Estimates, from a fitted model

Columns: ML-estimated bandgap [eV]; ML-estimated thermal conductivity [W/m·K]
Sr2GaN2Br is 2.53 2.44
In0.15Ga0.85As is 1.19 10.0
Tl4Zn(SiSe3)2 is 1.83 0.416
Hg0.9Zn0.1Te is 0.15 0.94
GaGe0.08HSn0.92Sr is 0.54 3.02
Zn0.88Mg0.12O is 3.51 13.7
Li1.4Cs0.6O is 4.39 2.02
Pr3BS3O3 is 2.50 2.06
LiMn0.99Mg0.01NbO4 is 2.70 2.27
tetragonal FNdTe [P4/nmm] is 1.55 2.30
CdGeLi2Se6Sn2 is 1.54 0.71
Mo0.79PbW0.21O4 is 3.44 1.36
BiSeCl0.5I0.5 is 1.34 0.63
La4Te6O19 is 3.89 1.51
SiO1.88S0.12 is 7.31 4.72
CsEuSnS4 is 1.71 1.08
Cd2BiPO6 is 3.34 1.49
ordered Zn0.5Cd1.5TeCl2 is 2.79 0.68
Tl2CrGaSe4 is 1.15 0.53
orthorhombic BaCeAgS3 [Pnma] is 2.09 0.91
In0.16As3.84Se9 is 1.67 1.24
Pt0.9Pd0.1S2 is 0.82 49.3
Zn0.59Ni0.41Gd2O4 is 4.10 1.89
RuSi0.76Ge0.24 is 0.23 6.7